ML estimates for real and hypothetical materials (not calculations).

ML-HSE06 + spin-orbit coupling gives the Zn0.25Cd0.375Mg0.375S/Si0.625Ge0.375 interface grown on Ge(110) (remark: this method failed a lab check) a conduction-band edge of Si0.625Ge0.375 above that of Zn0.25Cd0.375Mg0.375S of -0.04 eV.

ML-r2SCAN predicts that hexagonal Ti3Mn5Al (P63/mcm) has a shear modulus of elasticity of 83 GPa.